Estimates, from a fitted model

For each compound: ML-estimated Young modulus [gigapascals]; ML-estimated bulk modulus [GPa]; ML-estimated melting point [kelvin]; ML-estimated Debye characteristic temperature [K]; ML-estimated thermal conductivity λ [W/(m K)]
TeAl3: 64, 50, 1000, 287, 29
Fe1.15Ni2.85: 214, 180, 1700, 459, 130
AlCo2C: 235, 210, 1600, 540, 26
K4Bi9Te9: 28.5, 25, 830, 132, 0.8
Er7C2Br12N (P-1): 36.5, 28, 1200, 164, 1.1
RhPtLa: 139, 140, 1800, 220, 13
Mn2Nd3: 38.4, 40, 1000, 166, 1.6
Hg2W0.3Mo0.7O4: 55, 56, 1000, 190, 1.3
SbSe: 45.7, 40, 890, 191, 1.0
GaFe3O: 233, 180, 1400, 447, 12
Ni2AlAu2: 140, 170, 1300, 255, 39
Ga2Al: 74, 66, 450, 297, 74
Y3HgN: 167, 100, 1900, 335, 2.4
Pd2GaV: 118, 160, 1500, 241, 10
Ba2Se6TeW: 32.5, 28, 1200, 158, 0.56
CoMn2: 210, 130, 1500, 437, 17
Nb0.95Ta0.05BiO4: 114, 100, 1400, 323, 1.3
Ta2SiC3: 390, 250, 2600, 532, 24
CoPd4: 171, 180, 1600, 306, 64
Ca3Co: 28.6, 26, 900, 234, 4.1
Sc3ZrAlN: 186, 110, 1900, 483, 17
V0.85Ta0.15C: 471, 290, 3000, 836, 25
Pd20Mn3Al6 (Fm-3m, cubic): 170, 160, 1600, 307, 33
Hf0.7Zr0.3C0.967: 429, 230, 3900, 594, 33
Ti2AlC0.31N0.69: 290, 170, 2300, 720, 26
Ir2Ce5: 45.8, 43, 1100, 148, 1.0
MoEu6O12: 162, 150, 2200, 380, 2.6
Hf0.7Nb0.3B2 (P6/mmm, hexagonal): 559, 260, 3600, 732, 90
N9Pt: 26.8, 16, 430, 223, 5.9
Rh7Cr: 361, 250, 2000, 481, 90
V0.2Ta0.8N0.98: 511, 340, 2800, 560, 34
Ta0.54Cu0.3478Au0.0222Al0.09: 212, 200, 1800, 302, 15